Surrogate-model predictions

| formula | method | remark | interfacial work of separation [J m-2] |
|---|---|---|---|
| TbHg(111)/Cs(111) interface | estimated r2SCAN+rVV10 | - | 0.75 |
| CuPd(110)/Sn-ended orthorhombic perovskite-type SrSnO₃(010) interface | estimated r2SCAN+rVV10 | this method failed a lab check: a work of adhesion's change between two substrates | 1.76 |
| F-43m LiZnP(110) on Fd-3m Ge(110) | estimated r2SCAN+rVV10 | - | 1.78 |
| TaAs(103)/In(110) interface | estimated r2SCAN+rVV10 | - | 1.28 |